# Approximate values from a learned model for real and hypothetical materials (not simulated directly)

When Mo<sub>3</sub>Fe<sub>2</sub>Nb<sub>30</sub>Ta<sub>10</sub> [P-43m] is calculated with ML-DFT (r2SCAN), the interband part of Im ε(ω) at a photon energy of 5 eV is 17.
We ran ML-DFT (r2SCAN) on PaOIBr [R3m] and found that its interband part of Im ε(ω) at a photon energy of 5 eV is 4.5.
We ran ML-DFT (r2SCAN) on PtNi<sub>4</sub>Ta [F-43m] and found that its interband part of Im ε(ω) at a photon energy of 5 eV is 9.
When Mg5Zn2 [Ibam] is calculated with ML-DFT (r2SCAN), the interband part of Im ε(ω) at a photon energy of 5 eV is 1.1.